Output of a DFT surrogate for possibly hypothetical materials (not calculations):

Zr$_3$SiMo$_4$O$_{20}$ [C2/m], (001)-oriented surface, from the bulk band edges; ML-r2SCAN meta-GGA; valence band maximum below the vacuum level: 8.89 eV